Q: What does ML-r²SCAN give for AsBiPt$_2$Ru$_2$Y in Pnma?
A: The reflectivity (633 nm) is 52.0 %.

Task: estimate the ML-r2SCAN+rVV10 with HSE06 band edges result for V$_{S}$ in barium magnesium zinc sulfide (BaMg$_2$ZnS$_4$) in P1 (optimal growth conditions for forming the defect) (remark: further charges may be stable).
Answer: energy of formation for net charge 0 with the electron chemical potential at the VBM 2.00 eV